Properties predicted by machine learning (not calculations):

Sm$_{3}$YW$_{4}$N$_{12}$(311) surface [C2/m], from the bulk band edges / ML-DFT-r2SCAN (remark: 4f levels left out) / valence band maximum below the vacuum level: 5.59 eV
MgSc$_{4}$N$_{5}$ [Immm] / ML-r2SCAN, quasi-harmonic to first order / α$_{V}$/3 at 300 K (r2SCAN): 9.0 ppm/K
Pr2NCl3 [Ibam] / ML-r2SCAN and r2SCAN+rVV10 / electronic contribution to the dielectric constant: 4.12
amorphous Ge$_{20}$As$_{39}$Ga$_{7}$Se$_{34}$ / an ML model of a learned potential / mass density ρ$_{m}$: 4.60 g/cm^3